Properties predicted by machine learning (not first-principles results):

* ZnPtTeO6 (space group P42nm): ML-r²SCAN B/G 2.48
* Cd14UFr14Cl2O23 (space group P-1): ML-r²SCAN B/G 2.94
* ZnRhGa2 (space group P4/mmm): ML-r²SCAN B/G 3.44
* ScLaGe3 (space group P63/mmc): ML-r²SCAN B/G 1.62
* Pt3Mn2Ho (space group P4/mmm): ML-r²SCAN B/G 2.33
* Ag2PrGe2 (space group I4/mmm): ML-r²SCAN B/G 1.89
* LuCr3B4O12 (space group R32): ML-r2SCAN+U B/G 2.45
* CaSr2Ag6 (space group P6/mmm): ML-r²SCAN B/G 2.53
* ordered ScPd2Ga0.5In0.5 (space group R-3m): ML-r²SCAN B/G 3.67
* La5Na5Si4N12 (space group P-4b2): ML-r²SCAN B/G 1.91
* Fe2LaSbN (space group Cmcm): ML-r²SCAN B/G 1.90
* BaCu2Zn3 (space group Cmcm): ML-r²SCAN B/G 2.49
* Cs5As6I (space group P-6m2): ML-r2SCAN+rVV10 B/G 2.15
* Sr4Cu3P (space group Pmm2): ML-r²SCAN B/G 1.80
* La6Ca2O (space group Fm-3m): ML-r²SCAN B/G 1.70
* Zn2CoGd (space group Cmcm): ML-r²SCAN B/G 2.59
* Ag2SrBa8 (space group C2/m): ML-r²SCAN B/G 1.89
* Lu2EuSi2 (space group P-3m1): ML-r²SCAN B/G 1.48
* Au2GaIr (space group Pmc21): ML-r²SCAN B/G 4.14
* Co4Si5Zn (space group P4/mmm): ML-r²SCAN B/G 2.51
* GaSnSbRh (space group Cmmm): ML-r2SCAN+rVV10 B/G 2.67
* Nb2Sr3Na6O11 (space group Pmma): ML-r²SCAN B/G 1.82
* RhNi6Zn6 (space group Immm): ML-r²SCAN B/G 2.51
* In5LaMg (space group P4/mmm): ML-r²SCAN B/G 2.42